Output of a DFT surrogate for possibly hypothetical materials (not simulated directly).

MnSr₂F₆Cl₂ (C2/m, #12)
functional: ML-r²SCAN+U+rVV10
hole eff. mass: 3.9 mₑ

iridium(110) contact to single-layer zirconium diselenide
functional: ML-r²SCAN+rVV10
unrelaxed separation energy per unit area: 1.85 J/m^2

Lu₃Ti gate on a-Al₂O₃
functional: ML-r2SCAN
remark: a learned potential made the glass
unrelaxed interfacial separation energy per unit area: 4.28 J/m^2

amorphous (Li₂O)₀.₆₁(Ta₂O₅)₀.₃₉
functional: ML-r2SCAN
remark: a learned potential made the glass
DC dielectric constant: 14.7

K₂InGaSn₄(101̄) surface (P2₁, #4)
functional: ML-r²SCAN+rVV10
surface energy γ: 0.60 J/m^2

ZnMo2O7 (P21), Li on Zn's site
functional: ML-r²SCAN with HSE06 band edges
remark: further charges may be stable
(−/0) level relative to the valence band maximum: 1.38 eV

vanadium(110) contact to single-layer platinum diselenide
functional: ML-r²SCAN+rVV10 with HSE06 band edges
remark: this method failed a lab check
Schottky barrier Φn: 1.48 eV

Fe₅S₈ (P2, #3)
functional: ML-r²SCAN+rVV10
estimated electronic band gap: 0.00 eV